| Formula | Space group | Functional | E_f [eV atom⁻¹] |
|---|---|---|---|
| Er(OH)Se | No. 186 | ML-r²SCAN+rVV10 | -2.24 |
| K7Zr3Sb7O21 | Pbcm | ML-r²SCAN | -2.18 |